Task: estimate the ML-r2SCAN+rVV10 result for Ru7Te (001) (C2/m).
Answer: work function φ 4.24 eV

Q: What does ML-r2SCAN+rVV10 give for a film of ZnTe(110) on Sc2Te3(001) (remark: this method failed a lab check)?
A: The ideal work of separation is 0.67 J/m^2.